Compound & Space group & System & Theory & Remark & Result \\
\hline
Au3Zr3CoMg2 & P-62m & - & ML-GGA-PBEsol & - & ΔHf -0.46 eV/atom \\
In5Sn24Sb5 & F-43m & - & ML-HSEsol & - & static dielectric constant 20.3 \\
cubic Li₂GeF₆ & Fm3̄m, No. 225 & - & ML-HSE & - & estimated bandgap energy 9.04 eV \\
monoclinic SrGaTaO₅ & C2/c, No. 15 & - & ML-HSE & - & estimated bandgap energy 5.27 eV \\
monoclinic CoTi₄Se₈ & C2/m, No. 12 & (110)-oriented surface & ML-GGA-PBEsol & - & workfunction 5.15 eV \\
SiGe (Ge content 87.5%)/In₀.₇₅Al₀.₂₅As₀.₇₅P₀.₂₅ interface (substrate: GaAs(001)) & - & - & ML-HSE06 + spin-orbit coupling & this method failed a lab check & valence band offset Ev(first layer) − Ev(second layer) 0.49 eV \\
DyRu2Ga2C & P4/mmm & - & ML-r²SCAN & 4f levels left out & estimated bandgap energy 0.00 eV \\
tetragonal CuZn₂AlS₄ & I4̄2m, No. 121 & Li incorporated on the Zn sublattice (LiZn) & ML-HSE & further charges may be stable & E(-/0) - E_VBM 0.32 eV \\
AuNi/a-HfO₂, with 7 interfacial O atoms per nm² & - & - & ML-r²SCAN & a learned potential made the glass & work of adhesion Wad for rigid separation 2.56 J/m2 \\
amorphous S15Ge85 & - & - & ML-r2SCAN+D3 & a learned potential made the glass & estimated band gap excluding tail states 1.28 eV \\
tetragonal MnSi₂Ag₄Se₃S₄ & I4̄2m, No. 121 & (001)-oriented surface & ML-r2SCAN+rVV10 & - & surface energy σ 0.48 J/m2 \\
cubic Fe & Fm3̄m, No. 225 & dilute-limit Ge incorporation & ML-r²SCAN & - & ΔH_sol (elemental solute reference) -0.33 eV \\
amorphous Fe₈₇B₈C₅ alloy & - & - & ML-r²SCAN & a learned potential made the glass; the modulus is about 15% above a fully relaxed glass's & Young's modulus (Y) 158 GPa \\
orthorhombic Ce₆Sc₂In₃Si & Pmn2₁, No. 31 & (110)-oriented surface & ML-r²SCAN & - & workfunction 3.07 eV \\
1L-GeS/ZrSiSe & - & - & ML-r2SCAN+rVV10 & - & work of adhesion W_adh for rigid separation 0.30 J/m2 \\
trigonal Zn₃P₂ & P3̄m1, No. 164 & - & ML-HSE & - & estimated bandgap energy 0.69 eV \\